| formula | space group | system | method | remark | result |
|---|---|---|---|---|---|
| trigonal Gd₅N₄ | P3̄m1 | - | ML-r²SCAN | - | heat of formation -1.56 eV per atom |
| La6Ta3Mo2Ir2Pt2 | Pm | - | ML-r²SCAN | - | shear elastic modulus 30.6 GPa |
| triclinic MgGe₄Te₅ | P1 | - | ML-G0W0 with spin-orbit coupling | - | estimated band-gap energy 0.73 eV |
| SiGe (Ge content 21.875%)/InGaP (In content 93.75%) heterojunction grown on Ge(110) | - | - | ML-HSE06 with spin–orbit coupling | this method failed a lab check | conduction band discontinuity ΔEc (positive if higher in In₀.₉₃₇₅Ga₀.₀₆₂₅P) 0.18 eV |
| cubic Cd₄TeSe₃ | P4̄3m | - | ML-r²SCAN | - | high-frequency dielectric constant ε∞ (r2SCAN) 6.87 |
| triclinic Ba₈Al₁₀O₅(BO₃)₁₂ | P1̄ | Mg on the Al site (MgAl) | ML-r²SCAN with HSE06 band edges | further charges may be stable | acceptor ionization energy (0/1−) 1.88 eV |
| NbAl3 on InAs(001) | - | - | ML-r²SCAN | - | specific interface energy γi 1.17 J/m² |
| tetragonal KAgAl₂S₄ | I4̄ | - | ML-r²SCAN | - | estimated band-gap energy 3.01 eV |
| Fd-3m ZnGa2O4(100) on P-3m1 BaMg2Bi2(0001) | - | - | ML-r²SCAN+rVV10 with HSE06 band edges | - | valence band discontinuity ΔEv (positive if higher in ZnGa₂O₄) -4.08 eV |
| MnZr2SbN5 | Cmcm | - | ML-r²SCAN | - | estimated band-gap energy 0.05 eV |
| cubic Ru₄GaP₃ | Im3̄m | - | ML-r²SCAN+rVV10 | - | bulk modulus K 254 GPa |
| TbGeSb | Cmcm | - | ML-r²SCAN+rVV10 | - | heat of formation -0.83 eV per atom |
| Sc5Ge4Se14 | C2/m | - | ML-HSE06 | - | estimated band-gap energy 0.00 eV |
| W | Im-3m | dilute Fe solute | ML-r²SCAN | - | impurity solution energy relative to its pure element 0.96 eV |
| trigonal K₄MgF₆ | P3 | - | ML-r²SCAN+rVV10 | without LO-TO splitting | highest phonon wavenumber at q = 0 (without LO–TO splitting) 458 cm-1 |
| tetragonal Sc₃Rh₂Ga(111) surface | P4/mmm | - | ML-r²SCAN | - | vacuum work function 3.68 eV |
| Ir(001) on Sr2TiO4(001) (K2NiF4 structure) | - | - | ML-r²SCAN+rVV10 with HSE06 band edges | - | Ec − EF at the interface 0.70 eV |
| Cd3Cr on amorphous HfO2 | - | - | ML-r²SCAN | a learned potential made the glass | unrelaxed work of adhesion 0.82 J/m² |
| rhombohedral CuSc₂InS₄ | R3m | In-on-Sc antisite defect (InSc) | ML-HSE06 | further charges may be stable | acceptor ionization energy (0/1−) 0.80 eV |
| triclinic Li₈Cu₄Si₃S₁₅ | P1 | - | ML-r²SCAN+rVV10 | - | me* 4.2 mₑ |
| a-TeBaOx (Te:Ba = 54:46) | - | - | ML-r²SCAN+rVV10 | a learned potential made the glass | mass density (ρ) 5.28 g/cm³ |
| monoclinic LiWO₃ | C2/m | F on the O site (FO) | ML-DD-RSH-CAM | further charges may be stable | E(1+/0) - E_VBM 1.79 eV |
| monoclinic BiTeOBr₇ | Cc | - | ML-GW (G₀W₀@r²SCAN) | - | estimated band-gap energy 3.19 eV |
| hexagonal Ta₃AlC₂(0001)/orthorhombic ScAlN₂(100) [wurtzite (11-20)] stack | - | - | ML-r²SCAN+rVV10 with HSE06 band edges | this method failed a lab check | Ec − EF at the interface 1.45 eV |
| KFe4HC13O13 | Cc | - | ML-r²SCAN+rVV10 | - | heat of formation -0.76 eV per atom |
| monoclinic C₆H₈N₄S | P2₁/c | - | ML-r²SCAN | - | bulk modulus K 11.7 GPa |
| monoclinic SrLaMnGeO₆ | P2₁ | - | ML-r²SCAN+U | - | shear elastic modulus 86 GPa |
| film of 3C-Ag(111) on hexagonal Zr(0001) | - | - | ML-r²SCAN+rVV10 | this method failed a lab check | interfacial work of separation 2.99 J/m² |
| hexagonal Ru(101̄0)/orthorhombic PtF₄(110) stack | - | - | ML-r²SCAN+rVV10 with HSE06 band edges | this method failed a lab check | Ec − EF at the interface 1.35 eV |
| orthorhombic LaMgB₃O₇(111) surface | Cmme | from the bulk band edges | ML-r²SCAN | - | E_vac − E_VBM 6.89 eV |
| amorphous SiO2/HfO2 with an oxide layer of 75% V and 25% Ga | - | - | ML-r²SCAN | a learned potential made the glass; this method failed a lab check; the HfO2 is largely crystalline | shift in threshold voltage -0.105 V |
| Hf₂Si/α-Ga₂O₃(112̄0) Schottky junction | - | - | ML-r²SCAN | - | specific interface energy γi -4.14 J/m² |